trigonal Sr2MgAs2 (P-3m1, #164) by ML-r²SCAN+rVV10 → atomic volume 28.4 Å³ per atom
hexagonal CrNb3S6 (P6322, #182) by ML-r²SCAN → bulk modulus B 86 GPa
tetragonal AgLiHgGeSe4 (I-4, #82) by ML-r²SCAN+rVV10 → stiffness matrix element C44 19.5 GPa
tetragonal Y2Al4Ge3O2 (I4/mmm, #139) by ML-r²SCAN → Fermi-level DOS including spin-orbit effects 0.222 per eV per atom
EuNb2Zn3Ga2O12 (P21/c) by ML-r²SCAN+U shifted to the HSE06 gap → estimated excess of the optical onset over the energy gap 0.050 eV
orthorhombic Dy7Ir2S2 (Imm2, #44) by ML-r²SCAN → R at λ = 550 nm 41.2 %
orthorhombic MnV2S5 (Cmcm, #63) by ML-r²SCAN+rVV10 → maximum integrated spin magnetization within an atomic sphere 3.26 μB
orthorhombic NaAlHf2P4 (Cmcm, #63) by ML-r²SCAN+rVV10 → atomic volume 20.3 Å³ per atom